Learned estimates of DFT results (not first-principles results).

Task: estimate the ML-r2SCAN+U+rVV10 result for Cs3Fe3TeBr16 (space group P1).
Answer: hole mass 6.7 m_e

Task: estimate the ML-r²SCAN result for TlGaF<sub>6</sub> (space group R-3, #148).
Answer: electron effective mass m* 0.57 m_e

Q: What does ML-r2SCAN+rVV10 with HSE06 band edges give for rhombohedral YOF(0001) with a hexagonal ZrB<sub>2</sub>(11-20) overlayer (remark: this method failed a lab check)?
A: The Schottky barrier Φ<sub>n</sub> is 2.33 eV.

Task: estimate the ML-r²SCAN result for PtAu2Zn8 (space group C2/m).
Answer: incompressibility 118 GPa

Q: What does ML-r2SCAN+rVV10 with HSE06 band edges give for trirutile ZnSb<sub>2</sub>O<sub>6</sub>(100) with a fcc Pb(110) overlayer (remark: this method failed a lab check)?
A: The Schottky barrier Φ<sub>n</sub> is -0.29 eV.

Q: What does ML-RPBE give for an Y<sub>2</sub>PdPt<sub>5</sub>(110) slab (space group Pbam, #55)?
A: The ΔE<sub>ads</sub>(CH<sub>3</sub>) at the RPBE level is 0.51 eV.

Q: What does ML-r²SCAN give for amorphous SiO2/HfO2 with an oxide layer of 75% Tb and 25% Y (remark: a learned potential made the glass; this method failed a lab check; the HfO2 is largely crystalline)?
A: The threshold voltage shift is -0.409 V.

Task: estimate the ML-HSE06 with spin-orbit coupling where it matters, averaged at 300 K, over all directions result for the rubidium mercury tin telluride Rb2HgSnTe4 (space group I-42m, tetragonal).
Answer: HSE06 mean hole effective mass m<sub>h</sub>* 0.72 m_e

Q: What does ML-r2SCAN+rVV10 on a learned potential's paths give for Ga vacancy (V<sub>Ga</sub>) diffusion in ordered GaSb<sub>0.75</sub>P<sub>0.25</sub> (space group P-43m, #215) (ion charge: 3, path: the easiest)?
A: The migration energy ΔE<sub>m</sub> is 1.52 eV.

Task: estimate the ML-r2SCAN and HSE06 result for GaSi5Ge4N13 (space group Cc).
Answer: high-frequency dielectric constant 4.32

Task: estimate the ML-r²SCAN result for an Al<sub>5</sub>Pd<sub>4</sub>(107) slab (space group I4/mmm, #139).
Answer: γ<sub>surf</sub> 1.30 J m-2

Q: What does ML-r2SCAN+rVV10 with HSE06 band edges give for P4/nmm PrSF(001) on I4mm Pb2ZrTiO6(110) [perovskite (100)] (remark: 4f levels left out)?
A: The valence band offset E<sub>v</sub>(PrSF) − E<sub>v</sub>(Pb<sub>2</sub>ZrTiO<sub>6</sub>) is -0.60 eV.

Task: estimate the ML-r2SCAN+rVV10 result for ordered Ba<sub>0.6</sub>Sr<sub>0.4</sub>F<sub>2</sub> (space group R-3m, #166).
Answer: E<sub>form</sub> -3.92 eV atom⁻¹

Task: estimate the ML-r²SCAN result for Fe<sub>4</sub>NiPd<sub>3</sub> (space group C2/m, #12).
Answer: Drude plasma frequency 6.04 eV

Task: estimate the ML model of a learned potential result for amorphous Ge9S6Te85.
Answer: density 5.50 g/cm^3

Task: estimate the ML-r²SCAN result for the (01-12) surface of Sr2BiSbO6 (space group R-3).
Answer: IP 4.22 eV

Task: estimate the ML-r2SCAN+rVV10 result for RbNOBr4 (space group P21).
Answer: hole mass 3.10 m_e

Q: What does ML-r2SCAN with HSE06 band edges give for LaSi on AlN(0001) (remark: this method failed a lab check)?
A: The Schottky barrier Φ<sub>n</sub> is 1.98 eV.

Task: estimate the ML-r²SCAN result for non-crystalline As<sub>28</sub>Te<sub>36</sub>Se<sub>27</sub>In<sub>9</sub> (remark: a learned potential made the glass).
Answer: total dielectric constant (electronic + ionic) 21.6

Q: What does ML-r²SCAN give for a neutral O vacancy in AlNbO4 (space group Pbcn) (O-rich)?
A: The E<sub>f</sub> is 6.23 eV.

Q: What does ML-r²SCAN give for the Y_Zn + Zn_Y antisite pair in Y<sub>2</sub>ZnGeO<sub>6</sub> (space group I-42m, #121) (charge: 0)?
A: The close anti-site pair energy is 1.64 eV.

Task: estimate the ML-r²SCAN result for the HfLa/a-ZrO<sub>2</sub> interface (remark: a learned potential made the glass; this method failed a lab check).
Answer: effective metal work function 3.58 eV

Task: estimate the ML-r²SCAN result for ZrZn on amorphous ZrO2 with 2 O/nm² between them (remark: a learned potential made the glass; this method failed a lab check).
Answer: effective metal work function 3.69 eV

Task: estimate the ML-r2SCAN+rVV10 result for Cd(10-10)/1L InSe.
Answer: unrelaxed interfacial cleavage energy 0.34 J m-2